Surrogate-model predictions

Crystal; Functional; Remark; Ideal work of separation [J m-2]
orthorhombic YSi (010)/tetragonal PdHg (110) interface; ML-r2SCAN+rVV10; -; 2.16
Pnma Sr2Ge(010) on P-3m1 BaMg2Sb2(0001); ML-r2SCAN+rVV10; -; 1.09
hexagonal V2AlC (0001)/cubic Mo3Ge (100) interface; ML-r2SCAN+rVV10; -; 4.94
wurtzite-stannite Cu2CdSiS4 (110)/4H SiC (10-10) interface; ML-r2SCAN+rVV10; -; 1.91
B2 HoHg (111)/β-DyH2 (110) interface; ML-r2SCAN+rVV10; -; 1.69
P6/mmm AlB2(10-12) on C2 Ni5Ge3(100); ML-r2SCAN+rVV10; -; 3.37
CuAu-I-type MnPt (001)/cubic ZnGa2O4 (100) interface; ML-r2SCAN+rVV10; this method failed a lab check: work of separation; 2.93
TaN (11-20) (P-6m2)/cubic Ni3Ge (111) interface; ML-r2SCAN+rVV10; -; 3.78
Ni (111)/orthorhombic perovskite-type SrHfO3 (001) interface; ML-r2SCAN+rVV10; this method failed a lab check: a work of adhesion's change between two substrates; 1.55
hexagonal ZnS (0001)A/rhombohedral RbNdO2 (0001) interface; ML-r2SCAN+rVV10; -; 0.43
tetragonal PaAs2 (001)/orthorhombic PtGe (001) interface; ML-r2SCAN+rVV10; -; 1.51
Pm-3m NdCd(100) on Pm-3m ScAl3(100); ML-r2SCAN+rVV10; -; 2.17
B35 CoSn (20-21)/face-centered cubic Rh (111) interface; ML-r2SCAN+rVV10; -; 3.79
orthorhombic Ta5B6 (010)/cubic Co2MnSi (110) interface; ML-r2SCAN+rVV10; -; 4.99
rhombohedral KTbS2 (0001)/β-ThCl4 (101) interface; ML-r2SCAN+rVV10; -; 0.24
cubic ScSb (100)/tetragonal CuAl2 (110) interface; ML-r2SCAN+rVV10; -; 1.31
Fe (110)/rock salt-type ZrN (001) interface; ML-r2SCAN+rVV10; this method has passed no lab check, and failed one on pairs that react; 2.89
tetragonal TiAl (101)/bcc Cs (110) interface; ML-r2SCAN+rVV10; -; 0.74
trigonal Tm2O2S (0001)/orthorhombic Si2N2O (010) interface; ML-r2SCAN+rVV10; -; 2.35
orthorhombic CaTiO3 (010)/tetragonal Sr3Ti2O7 (001) interface; ML-r2SCAN+rVV10; -; 2.76
face-centered cubic Au (111)/trigonal CaZn2P2 (0001) interface; ML-r2SCAN+rVV10; this method failed a lab check: work of separation; 1.28
hexagonal Hf (0001)/rhombohedral Y2C (0001) interface; ML-r2SCAN+rVV10; -; 2.63
Pt (111)/C-terminated ζ-Fe2N-type W2C (110) interface; ML-r2SCAN+rVV10; this method has passed no lab check, and failed one on pairs that react; 3.83
monoclinic Gd3BiO3 (20-1)/monoclinic In2Ge2O7 (010) interface; ML-r2SCAN+rVV10; -; 1.98